Values estimated by a neural network for known or invented materials (not calculations).

Formula; Space group; Theory; −ε′/ε″ (633 nm)
Y3Hf4In2As4Au4; P-42m, no. 111; ML-r2SCAN meta-GGA; 0.00
Sr2TaSb4O9; P4/mmm, no. 123; ML-r2SCAN meta-GGA; 0.08
TmAl3; Cmcm, no. 63; ML-r2SCAN meta-GGA; 0.05
Ni3Cu4Ge2; P-62m, no. 189; ML-r2SCAN meta-GGA; 0.43